1. MgAl₂SnN₄ (P4̄2₁c), N antisite on the Mg site: ML-HSE06 (remark: further charges may be stable) E(0/-) - E_VBM 2.6 eV
2. bilayer Na2Sn(OH)6: ML-r2SCAN+rVV10 (remark: this method failed a lab check) work of separation W_sep 0.43 J m⁻²
3. interface between PtSb and Si(111), with segregated Sr: ML-r2SCAN with HSE06 band edges (remark: this method failed a lab check) electron Schottky barrier 0.6 eV
4. Ra2CaPd3O6 (Fmmm), neutral Ca vacancy, Ca-rich: ML-r²SCAN defect formation enthalpy ΔHf 7.1 eV
5. Ba₂LaTaO₆ (P2₁/c), Mg substitutional on La, under the most favorable growth conditions for the defect: ML-r2SCAN with HSE06 band edges (remark: further charges may be stable) formation energy for EF in the middle of the band gap 0.1 eV
6. amorphous aluminum strontium silicon oxide (Al₀.₆₄Sr₀.₂Si₀.₁₆O₁.₄₈): ML-HSE06 (remark: a learned potential made the glass) predicted Eg including tail states 5.2 eV
7. MoOBr bilayer: ML-r2SCAN+rVV10 (remark: this method failed a lab check) work of separation W_sep 0.26 J m⁻²
8. LaSbO₃ (Pnma): ML-r²SCAN hole mass 1.5 m_0
9. Ca₂SiSnS₅ (P4̄), temperature: 300 K: ML-r²SCAN lattice thermal conductivity κl in the absence of isotopic disorder 0.8 W/m-K
10. KBe2(BO3)F2 (R32): ML-r²SCAN hole mass 3 m_0
11. Cs₆K₄Rb₂Br₉F₃ (C2/m): ML-r²SCAN ε(0) 6.4
12. Na3Ca3InP4 (P63mc): ML-r²SCAN predicted bandgap 1.3 eV
13. LaPt₂(110) (Fd3̄m) deposited on GeAsSe(001) (Pnna): ML-r2SCAN+rVV10 with HSE06 band edges (remark: this method failed a lab check) electron Schottky barrier 1.1 eV
14. AgZn2GaSe4 (I-42m), N on Se's site, in the growth that favours it most: ML-r2SCAN with HSE06 band edges (remark: further charges may be stable) formation energy for EF in the middle of the band gap 2.7 eV
15. In₄GeN₃(101̄0) surface (P6₃/mmc): ML-r²SCAN vacuum work function 4.0 eV
16. Y₆CuS₅ (C2/m): ML-r²SCAN shear modulus G 53 GPa
17. amorphous In45Sn30Al15Ga10 oxide: ML-r2SCAN+rVV10 (remark: a learned potential made the glass) elastic modulus 119 GPa
18. MgGeN₂(010) (Pna2₁)/InGaP₂(112) (P4̄m2) [zincblende (110)] heterojunction: ML-r2SCAN+rVV10 with HSE06 band edges valence band lineup (MgGeN₂ measured from InGaP₂) -1.7 eV
19. Be₂ScNbO₆ (C2/m): ML-LDA high-frequency dielectric constant 4.3
20. InVO₂(SeO₃)₂ (Pm): ML-r²SCAN hole mass 3.0 m_0
21. interface between Ti₂Ga and Si(001), with segregated Ag: ML-r²SCAN specific interface energy γi 0.5 J m⁻²
22. Mo3Zn on amorphous ZrO2: ML-r²SCAN (remark: a learned potential made the glass; this method failed a lab check) effective work function 4.0 eV
23. VCu₂(101̄2) surface (P6₃/mmc): ML-r²SCAN vacuum work function 4.3 eV
24. Li3Zn4Ga3Pd2 (I4/mmm): ML-r²SCAN plasma frequency ωp 6.5 eV
25. NaGeO(OH)₃ (R3̄): ML-r2SCAN+rVV10 (remark: without LO-TO splitting) ω_max(Γ) 3358 cm^-1
26. Sc₂MgHfZn₄ (R3̄m): ML-r²SCAN predicted bandgap 0.0 eV
27. Ti(0001) on a Hf-terminated SrHfO₃(010) substrate: ML-r2SCAN+rVV10 with HSE06 band edges electron Schottky barrier 1.4 eV
28. CoSi₂(111)/monolayer antimonene junction: ML-r2SCAN+rVV10 with HSE06 band edges (remark: this method failed a lab check) electron Schottky barrier 1.0 eV
29. ZnCo₃Fe₈O₁₆ (P4̄m2): ML-r2SCAN+U effective mass of electrons 1.5 m_0
30. SrGe₂O₅ (C2/c): ML-r2SCANh ε(0) 12
31. AgNbO₃/BaₓPb₁₋ₓHfO₃ (x = 0.5) heterojunction, strained to SrZr₀.₅Sn₀.₅O₃ (001): an ML model of a dielectric-dependent hybrid + spin-orbit coupling (remark: this method failed a lab check) valence band lineup (AgNbO₃ measured from Ba₀.₅Pb₀.₅HfO₃) 0.2 eV
32. Tb₃Cu₆Ga₂ (Im3̄m): ML-r²SCAN shear modulus G 44 GPa